Surrogate-model predictions

Within ML-HSE06, chlorine in place of one silicon atom paired with antimony on the carbon site in beta-SiC is found to have a E_B (neutral) of 1.85 eV.

The oxygen vacancy beside a Fe_Si substitution in α-quartz SiO2 was studied in ML-HSE06, where its fixed-charge binding energy (q = 0) equals 2.42 eV.

Within ML-predicted HSE06, an yttrium atom occupying a gallium site beside tantalum replacing a gallium atom in α-GaN is found to have a binding energy (attraction positive) for Ta_Ga(+2) + Y_Ga(0) → Ta_Ga–Y_Ga(+2) of 0.19 eV.

Within ML-estimated HSE06, P at a site normally held by Ti as a nearest neighbour of a single H interstitial in anatase TiO2 is found to have a binding energy for P_Ti(+1) + H_i(+1) → P_Ti–H_i(+2) of 0.23 eV.